Compound  Space group  Method  Incompressibility [GPa]
Bi2MnHfS6  P21/c  ML-r2SCAN+rVV10  53
TmLiSiS4  Imma, No. 74  ML-r2SCAN+rVV10  60
RuNi6Cr2  P-6m2, No. 187  ML-r2SCAN  200
Th5Yb  Cmmm, No. 65  ML-r2SCAN  49.3
YbY3O6  Cmc21, No. 36  ML-r2SCAN+rVV10  152
Pd12Er2Ge7  P-6, No. 174  ML-r2SCAN  148
Sc4Ru3N8  R-3m  ML-r2SCAN  230
Y5Ba5Se6S4F5  C2, No. 5  ML-r2SCAN+rVV10  58
ScV5  Cmmm, No. 65  ML-r2SCAN  105
Pt9Co9TiHf4La  P1, No. 1  ML-r2SCAN  181
Fe4AuPt  C2/m, No. 12  ML-r2SCAN  181
Hf3Rh2IrGa3  P-62m  ML-r2SCAN  177
Rh3Pd8Al2ScCa2  Cmcm, No. 63  ML-r2SCAN  138
ScPb5CsO12  P-1, No. 2  ML-r2SCAN+rVV10  64
Pd3NbTa2  Pmma, No. 51  ML-r2SCAN  221
Rh5FeAs  P4/mmm, No. 123  ML-r2SCAN  223